These calculated values have been blurred a little, so none is exact.

The approximate r²SCAN result for the unrelaxed interfacial separation energy per unit area of crystalline Mo$_{3}$TaN$_{4}$ deposited on a-HfSiO$_{4}$ (remark: a learned potential made the glass) is 1.06 J m-2.
Based on approximate r²SCAN, the (0/2-) transition level above the valence band for the Ge$_{\mathrm{Y}}$–Ca$_{\mathrm{Y}}$ complex in cubic Y$_{2}$O$_{3}$ is estimated at 3.50 eV.
For the valence-band edge of the film above that of the substrate of a rhombohedral GeTe(11$\bar{2}$0)/As$_{2}$Se$_{3}$(010) stack, approximate r2SCAN+rVV10 with HSE06 band edges yields 1.1 eV.
Our approximate r2SCAN with HSE06 band edges estimate of the p-type barrier height for NbB$_{2}$ on a 6H-SiC(000$\bar{1}$) substrate (remark: this method failed its lab check) is about 2.11 eV.
For reference, the approximate r2SCAN+rVV10 with HSE06 band edges conduction-band edge of the top layer above that of the bottom layer for monolayer ZrS$_{3}$ stacked on monolayer Sb$_{2}$Te$_{2}$Se is about -0.27 eV.
Checked the approximate r²SCAN valence-band edge of Si$_{0.75}$Ge$_{0.25}$ above that of Si for the interface of Si0.75Ge0.25 on Si(001) (remark: the alloy is an ordered stand-in) and got about 0.21 eV.
This section concerns the F$_{\mathrm{i}}$–F$_{\mathrm{O}}$ complex in c-In$_{2}$O$_{3}$, whose (+/0) donor level above the valence band in approximate HSE06 is 0.1 eV.
Density functional theory with approximate r²SCAN puts the interfacial segregation energy (Si bulk reference) for interstitial H at the Si/Si$_{0.75}$Ge$_{0.25}$(001) interface (1.66×10¹⁴ atoms/cm²) (remark: the alloy is an ordered stand-in) at about 0.0 eV.
For reference, the approximate HSE06 energy for In-site substitution in the In$_{0.5}$Al$_{0.5}$P interior with respect to the main interfacial site for silicon incorporated on aluminum, gallium or indium sites at the interface between In$_{0.5}$Al$_{0.5}$P and the In$_{0.5}$Ga$_{0.5}$P(001) substrate (1.55×10¹⁴ atoms/cm²) is about 0.1 eV.
Result for Se for Si in plane 1 (site 2, with 2 Ti and 2 Si as neighbours) at a contact of amorphous Ti0.50Si0.50 on Si, sample 10, approximate r2SCAN (VASP, relaxed) level, segregation energy relative to the bulk: about -2.16 eV.
